Estimates for ideal, clean interfaces

film of Mo<sub>3</sub>Ge (100) [Pm-3n] on TbHg (100) [Pm-3m] by ML-r²SCAN+rVV10 → separation work 3.25 J m⁻²
film of Cu (110) [Fm-3m] on PbSe (111) [Fm-3m] by ML-r²SCAN+rVV10 (remark: this method failed a lab check: work of separation) → separation work 1.26 J m⁻²
film of ScSb (100) [Fm-3m] on RuS<sub>2</sub> (100) [Pa-3] by ML-r²SCAN+rVV10 (remark: this method failed a lab check: work of separation) → separation work 1.55 J m⁻²
film of Ca (110) [Fm-3m] on CuAu<sub>3</sub> (110) [Pm-3m] by ML-r²SCAN+rVV10 → separation work 3.44 J m⁻²
film of Au (111) [Fm-3m] on GdGaO<sub>3</sub> (100) [Pnma] by ML-r²SCAN+rVV10 (remark: this method failed a lab check: work of separation) → separation work 1 J m⁻²
I4/mcm SrS2(001) on P63cm YInO3(10-10) by ML-r²SCAN+rVV10 → separation work 0.71 J m⁻²
film of Fe<sub>2</sub>B (101) [I4/mcm] on Ti<sub>3</sub>InN (100) [Pm-3m] by ML-r²SCAN+rVV10 → separation work 3.96 J m⁻²
Pm-3m YPd3(110) on P21/c Ba3As14(010) by ML-r²SCAN+rVV10 (remark: this method failed a lab check: work of separation) → separation work 1.82 J m⁻²
film of Li (110) [Im-3m] on Cu<sub>3</sub>Al (001) [Pmmn] by ML-r²SCAN+rVV10 → separation work 2.02 J m⁻²
film of AgTaF<sub>6</sub> (001) [P4<sub>2</sub>/mcm] on KCl (100) [Fm-3m] by ML-r²SCAN+rVV10 → separation work 0.54 J m⁻²
P4/nmm BiOF(001) on F-43m InP(100) by ML-r²SCAN+rVV10 → separation work 0.46 J m⁻²
film of TbNiSb (100) [F-43m] on Sr<sub>2</sub>TiO<sub>4</sub> (001) [I4/mmm] by ML-r²SCAN+rVV10 → separation work 1.15 J m⁻²
P4/mbm V3B2(100) on P63/mmc YCuO2(11-22) by ML-r²SCAN+rVV10 (remark: this method failed a lab check: work of separation) → separation work 2.6 J m⁻²
film of Co<sub>2</sub>FeSi (110) [Fm-3m] on Sn (100) [I4<sub>1</sub>/amd] by ML-r²SCAN+rVV10 → separation work 2.32 J m⁻²
Fm-3m LuS(100) on R-3m RbLaS2(10-11) by ML-r²SCAN+rVV10 (remark: this method failed a lab check: work of separation) → separation work 0.44 J m⁻²
film of Nb<sub>2</sub>AlC (0001) [P6<sub>3</sub>/mmc] on TaN (100) [Fm-3m] by ML-r²SCAN+rVV10 → separation work 3.95 J m⁻²
Pnma MgB4(001) on Cmcm BaPdS2(010) by ML-r²SCAN+rVV10 → separation work 1.25 J m⁻²
film of YAg (111) [Pm-3m] on VP (10-10) [P6<sub>3</sub>/mmc] by ML-r²SCAN+rVV10 → separation work 2.58 J m⁻²
film of TiAlN<sub>2</sub> (110) [P4/mmm] [rock salt (100)] on ThGe (100) [Fm-3m] by ML-r²SCAN+rVV10 → separation work 1.75 J m⁻²
film of Sr<sub>2</sub>Nb<sub>2</sub>O<sub>7</sub> (010) [Cmc2<sub>1</sub>] on SiGe (110) [F-43m] by ML-r²SCAN+rVV10 → separation work 1.22 J m⁻²
film of CdO (100) [Fm-3m] on RbH (100) [Fm-3m] by ML-r²SCAN+rVV10 → separation work 0.49 J m⁻²
film of TlBiTe<sub>2</sub> (0001) [R-3m] on Rb<sub>2</sub>Se<sub>3</sub> (110) [Cmc2<sub>1</sub>] by ML-r²SCAN+rVV10 → separation work 0.4 J m⁻²
film of YIr<sub>2</sub> (100) [Fd-3m] on SrCN<sub>2</sub> (01-12) [R-3m] by ML-r²SCAN+rVV10 (remark: this method failed a lab check: work of separation) → separation work 1.37 J m⁻²
Au (001) bonded to ZrO<sub>2</sub> (101) (tetragonal zirconia type) by ML-r²SCAN+rVV10 (remark: this method failed a lab check: a work of adhesion's change between two substrates) → ideal work of separation (W<sub>sep</sub>) 0.73 J m⁻²